Estimates from a network trained on simulations for materials that may not exist (not first-principles results)

Task: estimate the ML-r2SCAN+rVV10 result for K2Li3SiP3 (Pnma, #62).
Answer: mean electron effective mass 0.8 electron masses

Task: estimate the ML-r²SCAN result for Ba3CaRu2O9 (P-3m1, #164).
Answer: mean electron effective mass 2.1 electron masses

Q: What does ML-r2SCAN+rVV10 give for Na3La2AcTe6 (P1, #1)?
A: The mean electron effective mass is 0.6 electron masses.

Task: estimate the ML-r²SCAN result for K2LiBe2F7 (P-421m, #113).
Answer: mean electron effective mass 0.6 electron masses

Task: estimate the ML-r2SCAN+U result for AlCeW2Se8 (P2/c).
Answer: mean electron effective mass 3 electron masses

Task: estimate the ML-r2SCAN+U result for Ba2AgPuO6 (I4/m, #87).
Answer: mean electron effective mass 10 electron masses

Q: What does ML-r2SCAN+rVV10 give for N12H17ISi3 (P21, #4)?
A: The mean electron effective mass is 0.5 electron masses.

Task: estimate the ML-r2SCAN+rVV10 result for Ti2Co2SnTe (P-4m2, #115).
Answer: mean electron effective mass 1.6 electron masses

Q: What does ML-r2SCAN+rVV10 give for SnSb2O7 (P21/c)?
A: The mean electron effective mass is 0.27 electron masses.

Task: estimate the ML-r2SCAN+rVV10 result for Ba4Na12Ag3SnCl28 (P-1, #2).
Answer: mean electron effective mass 14 electron masses

Q: What does ML-r2SCAN+rVV10 give for CsCdThPSe2 (Cmc21, #36)?
A: The mean electron effective mass is 0.7 electron masses.

Q: What does ML-HSE06 with spin-orbit coupling where it matters, over all directions give for InLa3N4 (Cm)?
A: The mean electron effective mass is 0.5 electron masses.

Task: estimate the ML-r2SCAN+rVV10 result for C7H10NO6As (P-1, #2).
Answer: mean electron effective mass 5 electron masses

Task: estimate the ML-r2SCAN+U+rVV10 result for BaMnF6 (R-3, #148).
Answer: mean electron effective mass 7 electron masses

Q: What does ML-r2SCAN+U give for CrVLa2O6 (R3, #146)?
A: The mean electron effective mass is 7 electron masses.

Task: estimate the ML-r²SCAN result for CaPdO2 (Pmna, #53).
Answer: mean electron effective mass 1.1 electron masses